Rough figures, taken from calculations and perturbed at random.

For the ε(2+/2-) − E_v for the complex formed by Zr-site Si and O-site C (Si_Zr–C_O) in monoclinic O2Zr (P21/c), the approximate DFT-HSE06 value is 3.3 eV.
Next is the complex formed by a vacancy on the Y sublattice and Y-site Ge (V_Y–Ge_Y) in cubic O3Y2 (remark: Ge_Y–v_Y(+2) can rearrange into a lower defect; the host may rearrange around Ge_Y–v_Y(+2); a lower state of Ge_Y–v_Y(+2) may be missing; the host may rearrange around Ge_Y–v_Y(+1)), where approximate DFT-r2SCAN puts the ε(2+/+) − E_v at -0.94 eV.
In the approximate PBE0 description of the complex formed by O-site S and Si-site C (S_O–C_Si) in α-quartz O2Si (remark: C_Si–S_O can rearrange into a lower defect), the ε(+/0) − E_v is 2.62 eV.
The approximate DFT-HSE06 result for the ε(3-/4-) − E_v of the complex formed by Hf-site Sr and O-site C (Sr_Hf–C_O) in HfO4Zr (Pc, ordered alloy phase) is 4.75 eV.
Entry for the complex formed by Hf-site Mg and Hf-site Al (Mg_Hf–Al_Hf) in ferroelectric orthorhombic HfO2 (remark: the host may rearrange around Al_Hf–Mg_Hf(0); the host may rearrange around Al_Hf–Mg_Hf(-1)): approximate DFT-HSE06 ε(0/-) − E_v = about 1.31 eV.
The ε(4+/2+) − E_v for O-site N (N_O) in cubic O3Y2 (Ia-3), according to approximate PBE0, is 1.74 eV.
Q: What is the approximate DFT-HSE06 ε(0/2-) − E_v for the complex formed by the O self-interstitial and the O self-interstitial (O_i–O_i) in monoclinic HfO2 (P21/c) (remark: O_i–O_i(0) is lower with its parts further apart)? A: 1.98 eV.
Approximate DFT-HSE06 | a tungsten–sulfur divacancy (V_W–V_S) in 2H-S2W (P63/mmc) (remark: a lower state of v_S–v_W(-1) may be missing) | ε(0/-) − E_v | 0.4 eV
Going by approximate PBE0, the ε(+/0) − E_v for Ca on Y's site in cubic Y2O3 (Ia-3) (remark: the host may rearrange around Ca_Y(+1)) should be 1.3 eV.
As for the complex formed by the O self-interstitial and Al-site C (O_i–C_Al) in alpha-Al2O3 (R-3c) (remark: some electrons of C_Al–O_i(-5) may be the host's own; C_Al–O_i(-5) may not be converged; C_Al–O_i(-7) is lower with its parts further apart; the host may rearrange around C_Al–O_i(-7); some electrons of C_Al–O_i(-7) may be the host's own; C_Al–O_i(-7) may not be converged), the ε(5-/7-) − E_v with approximate DFT-r2SCAN comes out at about 6.61 eV.
Q: What is the approximate PBE0 ε(+/0) − E_v for the complex formed by a vacancy on the Ge sublattice and O-site F (V_Ge–F_O) in hexagonal GeO2 (remark: F_O–v_Ge(+1) can rearrange into a lower defect; F_O–v_Ge can rearrange into a lower defect)? A: 3.38 eV.
Here the ε(+/0) − E_v for Al on Hf's site next to Lu on Hf's site in monoclinic HfO2 (P21/c) (remark: the host may rearrange around Al_Hf–Lu_Hf(+1); a lower state of Al_Hf–Lu_Hf(+1) may be missing; the host may rearrange around Al_Hf–Lu_Hf(0)) is given by approximate DFT-HSE06 as about 1.12 eV.
